Predictions of a model fitted to DFT for possibly hypothetical materials (not simulated directly):

* Cu(111) on SiO2(101) (α-cristobalite structure): ML-r2SCAN+rVV10 (remark: this method failed a lab check) work of separation W_sep 0.3 J/m2
* LiBr(110)/TiIr3(100) stack: ML-r2SCAN+rVV10 (remark: this method failed a lab check) work of separation W_sep 1.4 J/m2